# Predictions of a model fitted to DFT for known or invented materials (not calculations)

ML-HSE run on YSeBr in P4/nmm, missing Se atom (VSe) (remark: further charges may be stable) finished: donor level (0/+) above Ev = 2.26 eV
ML-r²SCAN with HSE06 band edges run on PbHfO3 in R-3, F on O's site (remark: further charges may be stable) finished: donor level (0/+) above Ev = 3.31 eV
ML-HSE run on Sr2GeO4 in P21/c, V on Ge's site (remark: further charges may be stable) finished: donor level (0/+) above Ev = 3.69 eV
ML-HSE run on CaGa2O4 (monocalcium gallate) in P21/c, Si dopant on a Ga site (SiGa) (remark: further charges may be stable) finished: donor level (0/+) above Ev = 4.98 eV
ML-DD-RSH-CAM run on BaCaO2 in Cmcm, antisite Ba on the Ca sublattice (BaCa) (remark: further charges may be stable) finished: donor level (0/+) above Ev = 1.49 eV
ML-r²SCAN with HSE06 band edges run on C14H10O8 in C2/c, Ni on H's site (remark: further charges may be stable) finished: donor level (0/+) above Ev = 1.18 eV
ML-r²SCAN with HSE06 band edges run on La2Zn6Ga4O15 in Ima2, N on O's site (remark: further charges may be stable) finished: donor level (0/+) above Ev = 0.53 eV
ML-HSE run on CaY2F8 in C2/m, missing F atom (VF) (remark: further charges may be stable) finished: donor level (0/+) above Ev = 7.76 eV
ML-r²SCAN with HSE06 band edges run on MgCa7O8 in P3m1, Ca self-interstitial (Ca_i) (remark: further charges may be stable) finished: donor level (0/+) above Ev = 5.25 eV
ML-r²SCAN+rVV10 with HSE06 band edges run on K3Ag3As2 in R-3m, Ge dopant on an As site (GeAs) (remark: further charges may be stable) finished: donor level (0/+) above Ev = 0.13 eV
ML-r²SCAN with HSE06 band edges run on ScNbO4 in Pnc2, Ni on Sc's site (remark: further charges may be stable) finished: donor level (0/+) above Ev = 1.49 eV
ML-PBE0 run on Cs2TlGaO4 in I-4, Sn dopant on a Cs site (SnCs) (remark: further charges may be stable) finished: donor level (0/+) above Ev = 2.94 eV
ML-HSE run on BiRuSe in P21/c, O dopant on a Se site (OSe) (remark: further charges may be stable) finished: donor level (0/+) above Ev = 0.32 eV
ML-HSE run on Ca2PdO4 in Pbam, La dopant on a Ca site (LaCa) (remark: further charges may be stable) finished: donor level (0/+) above Ev = 1.69 eV
ML-DD-RSH-CAM run on Sr5Ti8Sn3O24 in Pmm2, Sr self-interstitial (Sr_i) (remark: further charges may be stable) finished: donor level (0/+) above Ev = 3.14 eV
ML-r²SCAN with HSE06 band edges run on Cd2SnGeP4 in I-4, Sb dopant on a Sn site (SbSn) (remark: further charges may be stable) finished: donor level (0/+) above Ev = 1.28 eV